The following values are all machine-learning estimates of the named functional's results, rather than calculations or measurements. Some random noise has been added.

The predicted work of separation for the barium (110)/Zr-terminated zirconium diboride (0001) (aluminium diboride type) junction incorporating an amount of nitrogen equivalent to 1.67 ML (remark: this method has passed no lab check, and failed one on pairs that react), using ML-estimated r2SCAN+rVV10, is 2.3 J/m2.
For the titanium nitride (001)/tungsten disilicide (001) (molybdenum disilicide type) stack with fluorine impurities at 9.7e14 cm⁻² between the layers (remark: this method has passed no lab check, and failed one on pairs that react), the work of adhesion (energy per area to part the interface into relaxed surfaces, leaving the impurity where the energy is lower) at the ML-estimated r2SCAN+rVV10 level of theory is 0.6 J/m2.
The short answer is that the ML-estimated DFT (r2SCAN) separation energy per unit area (after relaxation, impurity kept on the side that minimizes the energy) for tantalum (110) on hafnium oxide (001) (baddeleyite structure) with an amount of boron equivalent to 0.77 ML where the two meet (remark: not checked against measurements) is 1.0 J/m2.
For the interface between silver (001) and titanium carbide (001) (rock salt type) containing a sheet density of 1.1e15 chromium atoms per cm² (remark: not checked against measurements), ML-estimated DFT (r2SCAN) gives the relaxed work of separation (impurity left on the energetically preferred surface) as about 2.3 J/m2.
We report the ML-estimated DFT (r2SCAN) film-substrate work of separation (including relaxation, with the impurity remaining on the surface where it is more stable) for an overlayer of bismuth (0001) on nickel monosilicide (111) (MnP type) with 4.4 oxygen atoms per square nanometre at the buried interface (remark: not checked against measurements) as about 0.44 J/m2.
The relaxed film-substrate work of separation that ML-estimated r2SCAN+rVV10 assigns to cobalt (0001) on indium oxide (11-20) (corundum structure) with an amount of oxygen equivalent to 0.68 ML where the two meet (remark: this method failed a lab check: a work of adhesion's change between two substrates) is 0.39 J/m2.
